Machine-learning estimates, not calculations

ML-r²SCAN+rVV10 gives P-6m2 MoP(0001) on R-3m B6O(0001) (remark: this method failed a lab check: work of separation) a W_sep of 4.28 J/m^2.